The following values are all machine-learning estimates of the named functional's results, rather than calculations or measurements. Some random noise has been added.

If you need the binding energy for interstitial Nb as a nearest neighbour of As occupying one N site in wurtzite GaN (remark: all defects neutral), estimated HSE06 gives 0.7 eV.
The estimated HSE06 prediction for the pair binding strength (energy by which the neutral pair lies below its separate neutral constituents) of the 1NN complex of S substituting for O with interstitial Zn in bixbyite Sc2O3 is 0.4 eV.
At the estimated HSE06 level, the neutral-state binding energy for monolayer MoTe2 containing Li occupying one Te site and one vanadium atom adsorbed on the sheet as nearest neighbours is 1.18 eV.
The entry for a pair of adjacent defects in monoclinic ZrO2 comprising substitutional Ca on the Zr site and the O_i defect records the estimated HSE06 neutral binding energy (referenced to the two isolated neutral defects, positive if pairing is favoured) as 0.8 eV.
The estimated HSE06 number for the pair binding energy (neutral charge states, negative if unbound) of a pair of adjacent defects in monolayer WSe2 comprising an added Li atom on top of the layer and an extra Au atom on the monolayer is 2.5 eV.
According to estimated HSE06, the pair binding energy (neutral charge states, negative if unbound) for one Zn atom in an interstitial position adjacent to an extra Ta atom between lattice sites in wurtzite AlN equals about 0.9 eV.
Here the neutral complex binding energy for a defect pair in bulk 2H-MoS2 with substitutional Sn on the Mo site next to a single S vacancy is given by estimated HSE06 as about 1.51 eV.
If estimated HSE06 is used for Ba at a site normally held by Al and the Bi-on-N substitution side by side in wurtzite AlN, the resulting binding energy (separated minus paired, all defects neutral) is 0.6 eV.
Using estimated HSE06, we find that the pair binding energy (neutral charge states, negative if unbound) for β-Si3N4 containing an extra Li atom between lattice sites and the Mg-on-Si substitution as nearest neighbours is 4.8 eV.
The predicted binding energy (cost of moving the two defects far apart, all species neutral) for one Se atom in place of a host O atom directly beside a single Cl interstitial in Al2O3 (R-3c), using estimated HSE06, is about 0.8 eV.
Applied to the 1NN complex of As on the O sublattice with an extra Nb atom between lattice sites in θ-Al2O3, estimated HSE06 gives the pair stabilization energy (energy saved by combining two neutral defects into a neutral complex) as 4.94 eV.
Estimated HSE06 puts the pair binding energy (neutral charge states, negative if unbound) for a substitutional Ge atom adjacent to Ag substituting for C in diamond at -0.61 eV.
Question: For the nearest-neighbour configuration of the Cd-on-N substitution and a single vanadium atom replacing N in Si2N2O, what is the pairing energy (isolated neutral defects minus neutral pair, positive if bound) in estimated HSE06? Answer: 1.2 eV.
Estimated HSE06 | a pair of adjacent defects in HfZrO4 (Pc) comprising Ga at a site normally held by Hf and Li at an interstitial site | defect binding energy (pair and separate parts all uncharged, positive means bound) | 5.14 eV
